Machine-learning estimates, not calculations

crystal; symmetry; system; theory; remark; result
diamond; -; Hf on C's site next to Mg on C's site; surrogate HSE06; shallow levels aren't counted; distance of the -1/-2 level below the conduction band 0.3 eV
4H-SiC; P63mc; Sc_Si-K_i complex; ML-HSE06; shallow levels aren't counted; distance of the +1/0 level below the conduction band 2.99 eV
ZB GaAs; -; complex of copper on the gallium site and lithium on the gallium site; ML-HSE06; shallow levels aren't counted; E_C − ε(-3/-4) 0.05 eV
zinc-blende InP; -; complex of interstitial Cu and an extra, interstitial H atom; surrogate HSE06; shallow levels aren't counted; E_C − ε(+2/0) 0.55 eV